ScCoNiAg2 in I-4m2; ML-DFT-r2SCAN; C13 97 GPa
Ba3Sn5 in Cmcm; ML-DFT-r2SCAN; C13 19 GPa
AgCu2TeSe4 in I-42m; ML-DFT-r2SCAN; C13 52 GPa
Nb7VW4S4 in P-3m1; ML-DFT-r2SCAN; C13 130 GPa
NiRu2Ga3 in P4/mmm; ML-DFT-r2SCAN; C13 156 GPa
Co2(VO4)Cl in P21/m; ML-r²SCAN+U; C13 72 GPa
CsLiZnP2O7 in Pmc2_1; ML-DFT-r2SCAN; C13 27 GPa
Tl2UBr6 in P2_1/c; ML-r²SCAN+U; C13 11 GPa
Ta7Zn4Te14AsS2 in P-1; ML-r²SCAN+rVV10; C13 19 GPa
Na3LiGa4Se6 in C2/m; ML-r²SCAN+rVV10; C13 20 GPa
Na7NbO6 in R3; ML-DFT-r2SCAN; C13 39 GPa
Y4Ni3Ir in P4/mmm; ML-DFT-r2SCAN; C13 72 GPa